Learned estimates of DFT results (not first-principles results):

Task: estimate the ML-r2SCAN+rVV10 result for the (100) facet of PaTe(TeH) (space group Pnma, No. 62).
Answer: ionization energy 5.40 eV

Q: What does ML-r2SCAN+rVV10 give for the (230) facet of CaAl₄Se₇ (space group Pmn2₁, No. 31)?
A: The ionization energy is 5.79 eV.

Task: estimate the ML-r2SCAN result for the (100) facet of Cd₂Sn₃O₈ (space group P4₃32, No. 212).
Answer: ionization energy 6.42 eV

Task: estimate the ML-r2SCAN+rVV10 result for the (100) surface of Ba2CdF6 (space group Fdd2).
Answer: ionization energy 7.42 eV